Learned estimates of DFT results for real and hypothetical materials (not first-principles results).

We ran ML-r2SCAN on orthorhombic YV₆Ag₄ in Fmmm, #69 and found that its imaginary relative permittivity (2nk) at 633 nm is 23.0.
When cubic Sc₂MnGa in Fm3̄m, #225 is calculated with ML-r2SCAN, the imaginary relative permittivity (2nk) at 633 nm is 12.7.